Estimates, from a fitted model

For each compound: ML-estimated band gap [electron volts]; ML-estimated Debye temperature [kelvins]
Sn0.98Ge0.05Te: 0.24 200
LiHf2CuTe5: 0.51 180
ZnGeGa2Se6: 2.30 240
Si0.92Ge0.08C: 2.85 1100
VCu0.94Zn0.06HPbO5: 2.08 310
InNi3S6 (#65): 0.64 330
Li3Mg(BS2)5: 3.31 320
Na6LiBrO7: 3.12 430
BaCaMgWO6: 3.57 450
Eu0.95Ca0.05O: 1.15 350
Ho3Al5O12: 6.52 640
Ca2YbBi2: 0.50 180
Nd0.9Pr0.1LaO3: 5.00 380
Ag2Cd0.75Hg0.25GeTe4: 0.62 160
Sn0.2Ge0.8Se: 1.01 210
Zn6Se5Br2: 2.55 220
CaSr4P3BrO12: 6.64 430
TaHg6Bi4Br6: 1.27 110
S0.9Au0.1: 2.03 170
CdBiIO2: 2.57 180
PbBiO2Br0.8Cl0.2: 2.46 180
Nd2Se5: 1.02 230
Mo3C4N6O10: 2.84 270
RbP3Sn3: 1.36 210
Ga0.03GeSi0.97: 1.03 450
GaAs0.12P0.88: 2.13 430
Sb1.94Bi0.06S2Se: 1.32 200
KAl3Se5: 3.45 200
Ru2VO5: 0.50 470
Li4.55Ga0.45TeO6: 4.70 570
In2SnTe4: 0.63 170
K2AgAs1.5P1.5Se6: 1.95 160